Properties predicted by machine learning for known or invented materials.

Q: What does ML-r2SCAN+rVV10 give for Fm-3m Co(111) on I-42d MgGeP2(110) (remark: this method failed a lab check)?
A: The interfacial work of separation is 2.51 J m⁻².

Q: What does ML-r2SCAN give for the (100) face of LiBrF4 [C2/c] (from the bulk band edges)?
A: The ionization potential (IP) is 8.12 eV.

Q: What does ML-r2SCAN+rVV10 give for PtAlCrSe4 [P3m1]?
A: The E_f is -0.70 eV atom⁻¹.

Task: estimate the ML-r2SCAN+rVV10 result for Hg3B2Te6 [R3].
Answer: shear modulus 13.7 GPa

Task: estimate the ML-HSE06 result for La6GeC2Se3 [C2/m].
Answer: estimated energy band gap 0.00 eV

Task: estimate the ML-r2SCAN+rVV10 with HSE06 band edges result for P63mc ZnO(11-20) on I41/a SrAu2O4(110).
Answer: valence band offset Ev(film) − Ev(substrate) -0.01 eV

Q: What does ML-r2SCAN+rVV10 with HSE06 band edges give for orthorhombic P (010) grown on cubic InP (100)?
A: The valence band offset Ev(film) − Ev(substrate) is 0.42 eV.

Q: What does ML-r2SCAN+U and HSE06 give for NiY2TiO6 [R3]?
A: The static dielectric constant is 19.9.

Task: estimate the ML-r2SCAN with HSE06 band edges result for a Ge interstitial (Ge_i) in Ge2ON2 [Cmc21] (remark: further charges may be stable).
Answer: (0/-1) charge transition level above the VBM 3.89 eV

Task: estimate the ML-r2SCAN result for IrGa on CdZnTe2(001).
Answer: interfacial energy σ 0.78 J m⁻²

Q: What does ML-r2SCAN give for amorphous Fe29B39Si32 (remark: a learned potential made the glass)?
A: The mass density (ρ) is 5.32 g cm⁻³.

Q: What does ML-HSE06 give for In2Mn3F8 [P-1]?
A: The high-frequency dielectric constant is 2.88.